Neural-network predictions.

compound	space group	theory	optical absorption edge at 10 μm⁻¹ (direct transitions only) [eV]
Br16Cs3I2K8Li3Re	C2/m	ML-r2SCAN+rVV10 shifted to the HSE06 gap	4.88
BrCNPbS	Pnma	ML-r2SCAN shifted to the HSE06 gap	4.11
C12H32CuNa2O18	P1	ML-r2SCAN+rVV10 shifted to the HSE06 gap	6.25
BS2	P21/c	ML-r2SCAN+rVV10 shifted to the HSE06 gap	3.81
HMg2NaO7Se2	Pnma	ML-r2SCAN shifted to the HSE06 gap	6.44
RaGdAgO3	C2/m	ML-r2SCAN+rVV10 shifted to the HSE06 gap	4.24
As2Ca2Zn	P63/mmc	ML-r2SCAN shifted to the HSE06 gap	2.35
Ag7Cs2F16KNa6	P-1	ML-r2SCAN shifted to the HSE06 gap	5.56
Cs2H4Sr	I4/mmm	ML-r2SCAN shifted to the HSE06 gap	4.39
Er2Ti2V2Ga2O15	Pn-3m	ML-r2SCAN+U shifted to the HSE06 gap	4.34
Mn2O12Se3	R-3	ML-r2SCAN+U shifted to the HSE06 gap	3.40
Ag3Al12NaP8Se8	P-4m2	ML-r2SCAN shifted to the HSE06 gap	3.83
Cl6CsTl5	C2/m	ML-r2SCAN+rVV10 shifted to the HSE06 gap	4.32
AgAlF6Hg	R-3m	ML-r2SCAN shifted to the HSE06 gap	5.22
GeNd2O5	P21/c	ML-r2SCAN shifted to the HSE06 gap	6.42
As2Ba3N6Sr	P-3m1	ML-r2SCAN shifted to the HSE06 gap	3.59